Machine-learning estimates, not calculations

ML-estimated r2SCAN+rVV10 gives a film of Mg2Ge(110) on Rb2Se(110) a separation work of 0.68 J/m2.